Machine-learning estimates, not calculations

surrogate r²SCAN+rVV10 run on WS2(0001) on an ε-GaSe(0001) substrate finished: work per unit area to separate the interface into two free surfaces = 0.26 J m⁻²
surrogate r²SCAN+rVV10 run on PbSe(100) on a BiOF(001) substrate finished: work per unit area to separate the interface into two free surfaces = 0.41 J m⁻²
surrogate r²SCAN+rVV10 run on P4/mmm TiAlN2(001) [rock salt (100)] on Ibam Ti6Ge5(110) finished: work per unit area to separate the interface into two free surfaces = 2.3 J m⁻²
surrogate r²SCAN+rVV10 run on VB2(10-12) on an Au(110) substrate finished: work per unit area to separate the interface into two free surfaces = 3.17 J m⁻²
surrogate r²SCAN+rVV10 run on YSi(001) on an Er(0001) substrate finished: work per unit area to separate the interface into two free surfaces = 2.23 J m⁻²
surrogate r²SCAN+rVV10 run on hexagonal GaN(10-10) on a HgCdO2(100) substrate finished: work per unit area to separate the interface into two free surfaces = 1.1 J m⁻²
surrogate r²SCAN+rVV10 run on Cmcm NbB(010) on C2/m NbAs2(20-1) finished: work per unit area to separate the interface into two free surfaces = 3.67 J m⁻²
surrogate r²SCAN+rVV10 run on Er(0001) on a ZrTe2(0001) substrate finished: work per unit area to separate the interface into two free surfaces = 1.9 J m⁻²
surrogate r²SCAN+rVV10 run on LaGa2(0001) on an ErMg(110) substrate finished: work per unit area to separate the interface into two free surfaces = 2.5 J m⁻²
surrogate r²SCAN+rVV10 run on HfIr3(111) on a Fe4N(111) substrate finished: work per unit area to separate the interface into two free surfaces = 5.67 J m⁻²
surrogate r²SCAN+rVV10 run on Os(0001) on Ta2C(0001) (anti-CdI2 structure) (remark: this method has passed no lab check, and failed one on pairs that react) finished: reversible work per unit area to separate the interface into two free surfaces = 6.26 J m⁻²
surrogate r²SCAN+rVV10 run on PdTe(10-10) on a ZrSi2(021) substrate finished: work per unit area to separate the interface into two free surfaces = 1.5 J m⁻²
surrogate r²SCAN+rVV10 run on SrNbO3(010) on an AlP(100) substrate (remark: this method failed a lab check: work of separation) finished: work per unit area to separate the interface into two free surfaces = 2.12 J m⁻²
surrogate r²SCAN+rVV10 run on SrSi6N8(100) on a Ca2Ge(100) substrate finished: work per unit area to separate the interface into two free surfaces = 1.98 J m⁻²
surrogate r²SCAN+rVV10 run on Cu(100) on a Be(0001) substrate finished: work per unit area to separate the interface into two free surfaces = 3.38 J m⁻²
surrogate r²SCAN+rVV10 run on Immm CsS(101) on F-43m AlSb(110) finished: work per unit area to separate the interface into two free surfaces = 0.64 J m⁻²
surrogate r²SCAN+rVV10 run on P42/mnm IrO2(110) on P63/mmc Ta2GaC(0001) finished: work per unit area to separate the interface into two free surfaces = 4.97 J m⁻²
surrogate r²SCAN+rVV10 run on P4/mmm TiAl(001) on Cmcm ScGe2(021) finished: work per unit area to separate the interface into two free surfaces = 3.57 J m⁻²
surrogate r²SCAN+rVV10 run on NdB6(111) on a CdP2(110) substrate (remark: this method failed a lab check: work of separation) finished: work per unit area to separate the interface into two free surfaces = 0.9 J m⁻²
surrogate r²SCAN+rVV10 run on AlF3(10-11) on a Cr2O3(0001) substrate finished: work per unit area to separate the interface into two free surfaces = 1.21 J m⁻²
surrogate r²SCAN+rVV10 run on P63/mmc Zn(0001) on F-43m BeTe(100) (remark: this method failed a lab check: work of separation) finished: work per unit area to separate the interface into two free surfaces = 0.7 J m⁻²
surrogate r²SCAN+rVV10 run on MoB(001) on a ZrSiS(001) substrate finished: work per unit area to separate the interface into two free surfaces = 1.04 J m⁻²
surrogate r²SCAN+rVV10 run on Pm-3m HoRh(110) on Fm-3m ZrN(100) finished: work per unit area to separate the interface into two free surfaces = 2.33 J m⁻²
surrogate r²SCAN+rVV10 run on SiTe2(01-11) on a PtIn2(110) substrate finished: work per unit area to separate the interface into two free surfaces = 1.04 J m⁻²
surrogate r²SCAN+rVV10 run on BiGaO3(100) on a HfO2(010) (Pbca) substrate finished: work per unit area to separate the interface into two free surfaces = 2.15 J m⁻²
surrogate r²SCAN+rVV10 run on Pbam Bi2Al4O9(100) on Cmc21 BaZnF4(010) finished: work per unit area to separate the interface into two free surfaces = 0.59 J m⁻²
surrogate r²SCAN+rVV10 run on Sr3P4(100) on a BaZrO3(100) substrate finished: work per unit area to separate the interface into two free surfaces = 0.77 J m⁻²
surrogate r²SCAN+rVV10 run on TaN(10-10) (P-62m) on a CoGa3(111) substrate finished: work per unit area to separate the interface into two free surfaces = 2.93 J m⁻²
surrogate r²SCAN+rVV10 run on Mo2C(010) on a HfMo2(110) substrate finished: work per unit area to separate the interface into two free surfaces = 5.22 J m⁻²
surrogate r²SCAN+rVV10 run on Sr2Ru3O10(100) on a BaMoO3(111) substrate finished: work per unit area to separate the interface into two free surfaces = 3.21 J m⁻²
surrogate r²SCAN+rVV10 run on Pt(111) on LaAlO3(11−20) (rhombohedral perovskite structure) (remark: this method failed a lab check: a work of adhesion's change between two substrates) finished: reversible work per unit area to separate the interface into two free surfaces = 1.29 J m⁻²
surrogate r²SCAN+rVV10 run on TiS3(001) on a hexagonal Si3N4(11-20) substrate finished: work per unit area to separate the interface into two free surfaces = 0.92 J m⁻²